Formula, Method, Remark, Separation work [J m-2]
Sr(111) on MgO(110) (rock salt structure), ML-r²SCAN+rVV10, this method failed a lab check, 1.54